ML estimates for real and hypothetical materials (not calculations)

ML-r2SCAN predicts that the (401̄) facet of ZrAs₂ (space group C2/m) has a work function of 4.73 eV. ML-r2SCAN+rVV10 predicts that amorphous (GeO₂)₀.₆₃(Nb₂O₅)₀.₂₁₂(SiO₂)₀.₁₅₈ (remark: a learned potential made the glass) has a formation energy of -2.28 eV/atom. ML-r2SCAN+rVV10 with HSE06 band edges gives I-43m Li3NbO4(110) on Pnnm InS(101) a valence offset (film less substrate) of -2.72 eV. ML-r2SCAN predicts that a neutral vacant oxygen site in Li₂Ga₂W₃TeO₁₆ (space group P2) (oxygen-rich environment) has a defect formation energy of 1.94 eV.